Estimates, from a fitted model

For each compound: ML-estimated elastic constant C11 [GPa]; ML-estimated coefficient of linear thermal expansion [10⁻⁶/K]; ML-estimated melting point [K]; ML-estimated average atomic volume [Å³]
Ag$_{2}$CaP$_{4}$O$_{12}$: 104 13 1014 13.10
Ag0.07S0.93O2: 23.6 25 391 15.83
N1.98Al0.02: 4.10 33 92.1 20.1
YbCu$_{2}$CPt$_{2}$: 246 11 1451 14.10
AsRhO4: 266 6.5 1271 11.08
LiNiRu$_{2}$ intermetallic: 269 12 1514 12.51
Eu3In4Hg2Te8Se3: 54 12 1060 32.3
Pt$_{0.93}$Au$_{0.07}$ intermetallic (Fm$\bar{3}$m, No. 225): 343 9 1842 15.15